# Surrogate-model predictions (not first-principles results)

LiAlBr4 in Cc, no. 9; ML-HSE; electronic contribution to the dielectric constant: 2.85
GaSnF6 in P-1; ML-HSE; electronic contribution to the dielectric constant: 2.38
Na3LaAs2 in P-3m1, no. 164; ML-r²SCAN; ε∞ (r2SCAN): 9.3
ZnSbO2Cl in Pnma, no. 62; ML-r2SCAN+rVV10 and PBEsol+U; electronic contribution to the dielectric constant: 4.71
Li3Y3Mg2ZnN6 in P2/m; ML-r²SCAN; ε∞ (r2SCAN): 6.15
Ba4BiTaO8 in Cmmm, no. 65; ML-HSE; electronic contribution to the dielectric constant: 4.33
CsCoP2S6 in P312; ML-r²SCAN; ε∞ (r2SCAN): 5.30
HfTiSn4O12 in Cmmm, no. 65; ML-r²SCAN; electronic contribution to the dielectric constant: 4.49
NaCrTe2 in P-3m1, no. 164; ML-HSE; electronic contribution to the dielectric constant: 9.4
Sm2MgHfO6 in P21/c, no. 14; ML-r²SCAN; electronic contribution to the dielectric constant: 4.16
Mg2B4PdF18 in C2; ML-HSE; electronic contribution to the dielectric constant: 1.92
CsK2Ta2Cl5F14 in P63/m, no. 176; ML-r²SCAN; electronic contribution to the dielectric constant: 2.24
MgFeSi2O6 in C2/c, no. 15; ML-r2SCAN+U and HSE06; electronic contribution to the dielectric constant: 2.91
Be2Co(BO3)2 in R-3; ML-r2SCAN+U and HSE06; electronic contribution to the dielectric constant: 3.03
Ca3ZnB4F20 in Imm2, no. 44; ML-HSE; electronic contribution to the dielectric constant: 1.86
Cu3TaTe3S in R3m, no. 160; ML-r²SCAN; ε∞ (r2SCAN): 7.87
Mg2Al2O5 in C2/m, no. 12; ML-r²SCAN; electronic contribution to the dielectric constant: 2.93
KNa3Li8P4 in Cmcm, no. 63; ML-HSE; electronic contribution to the dielectric constant: 5.54
Ca2Mg4Fe6Re6O27 in P21; ML-r2SCAN and r2SCAN+rVV10; electronic contribution to the dielectric constant: 6.45
Si(TeO3)2 in P21/c, no. 14; ML-r²SCAN; electronic contribution to the dielectric constant: 3.53
SrCa2YMoPO10 in R3m, no. 160; ML-r²SCAN; electronic contribution to the dielectric constant: 3.49
RaPa2Be2Zn2S10 in P-1; ML-HSE; electronic contribution to the dielectric constant: 5.91
AgSc31Se32S16 in P1; ML-r2SCAN and PBEsol+U; electronic contribution to the dielectric constant: 10.3
Zn4Te3Se in P-4m2, no. 115; ML-r2SCAN and r2SCAN+rVV10; electronic contribution to the dielectric constant: 7.45